Machine-learning estimates, not calculations

surrogate r²SCAN+rVV10 predicts that MgAl2O4(111) (Fd-3m) with a SnO2(101) (P4_2/mnm) overlayer has a work of separation of 2.14 J/m².
surrogate r²SCAN+rVV10 predicts that Fm-3m LaSb(100) on P21/c MoO2(010) has a work of separation of 1.2 J/m².
surrogate r²SCAN+rVV10 gives ZrSiO4(100) (I4_1/amd) with a ZnCl2(110) (Pna2_1) overlayer a work of separation of 0.66 J/m².
surrogate r²SCAN+rVV10 predicts that Mo(110) (Im-3m) with a Nb2AlC(0001) (P6_3/mmc) overlayer has a work of separation of 5.3 J/m².
surrogate r²SCAN+rVV10 gives NaF(100) (Fm-3m) with an Y2C(0001) (R-3m) overlayer (remark: this method failed a lab check: work of separation) a work of separation of 0.42 J/m².
surrogate r²SCAN+rVV10 gives Te(10-10) (P3_121) with an AlNbO4(20-1) (C2/m) overlayer a work of separation of 0.29 J/m².
surrogate r²SCAN+rVV10 gives NiGe(101) (Pnma) with a Ti4O5(101) (I4/m) overlayer a work of separation of 3.43 J/m².
surrogate r²SCAN+rVV10 predicts that Pm-3m ScAl3(100) on Pnma FeB(210) has a work of separation of 3.25 J/m².
surrogate r²SCAN+rVV10 gives MoP2(010) (Cmc2_1) with a TaB2(10-11) (P6/mmm) overlayer a work of separation of 1.59 J/m².
surrogate r²SCAN+rVV10 predicts that P63/mmc Co(0001) on F-43m LuNiSb(110) (remark: this method failed a lab check: work of separation) has a work of separation of 2.89 J/m².
surrogate r²SCAN+rVV10 gives Cmce CoGe2(201) on Pmc21 AlInN2(100) [wurtzite (11-20)] (remark: this method failed a lab check: work of separation) a work of separation of 1.77 J/m².
surrogate r²SCAN+rVV10 predicts that CsPbF3(100) (Pm-3m) with a ThRh3(110) (Pm-3m) overlayer (remark: this method failed a lab check: work of separation) has a work of separation of 1.7 J/m².
surrogate r²SCAN+rVV10 predicts that SrO(100) (Fm-3m) with a MoSi2(001) (I4/mmm) overlayer (remark: this method failed a lab check: work of separation) has a work of separation of 1.02 J/m².
surrogate r²SCAN+rVV10 predicts that Nb3Pt(110) (Pm-3n) with a ScAl3(110) (Pm-3m) overlayer has a work of separation of 4.48 J/m².
surrogate r²SCAN+rVV10 predicts that P213 CoSi(110) on I-42m Cu2CdGeTe4(110) (remark: this method failed a lab check: work of separation) has a work of separation of 1.39 J/m².
surrogate r²SCAN+rVV10 gives ZnGeP2(100) (I-42d) with a Cu3TaS4(100) (P-43m) overlayer a work of separation of 0.86 J/m².